formula; symmetry; method; C_abs/V of a small sphere in water (400–700 nm) [μm²/μm³]
monoclinic RuY2; C2/m; ML-r2SCAN+rVV10; 14